{"formula": "Be9Si2GeTe15", "sg": "P1", "xc": "ML-r²SCAN", "low-frequency dielectric constant": 10}
{"formula": "largely disordered CuNb on amorphous HfO2", "xc": "ML-r²SCAN", "remark": "a learned potential made the glass; this method failed a lab check", "eWF [eV]": 3.8}
{"formula": "Rb2ScTlF6", "sg": "Fm-3m", "xc": "ML-HSE06", "high-frequency dielectric constant": 2.3}
{"formula": "Ti36SbTe35", "sg": "P-6m2", "xc": "ML-r²SCAN", "intraband plasma frequency [eV]": 1.4}
{"formula": "CdZn2Br6", "sg": "P-6m2", "xc": "ML-r2SCAN+rVV10", "effective mass of electrons [mₑ]": 0.3}
{"formula": "Zr2Nb6O(101) surface", "sg": "I4/mmm", "xc": "ML-r²SCAN", "work function [eV]": 3.7}
{"formula": "AlGaTe", "sg": "R-3m", "xc": "ML-HSE06", "predicted E_gap [eV]": 0.2}
{"formula": "Sr2HgS3", "sg": "Pnma", "case": "Sr on Hg's site, in the growth that favours it most", "xc": "ML-r2SCAN with HSE06 band edges", "remark": "further charges may be stable", "defect formation energy at mid-gap [eV]": 1.3}
{"formula": "Hf2Te(001) [C2/m] deposited on Zn2SnO4(100) [Imma] [spinel (110)]", "xc": "ML-r2SCAN+rVV10 with HSE06 band edges", "remark": "this method failed a lab check", "n-type SBH [eV]": -0.1}
{"formula": "NiPPd(112) surface", "sg": "P4/mmm", "xc": "ML-RPBE", "RPBE adsorption energy of S [eV]": -0.5}
{"formula": "Pt", "sg": "Fm-3m", "case": "dilute Ba solute", "xc": "ML-r²SCAN", "impurity solution energy relative to its pure element [eV]": 1.4}
{"formula": "Mn(CoF4)F", "sg": "C2/c", "xc": "ML-r2SCAN+U", "remark": "without LO-TO splitting", "maximum zone-center phonon frequency (no LO-TO splitting) [cm^-1]": 564}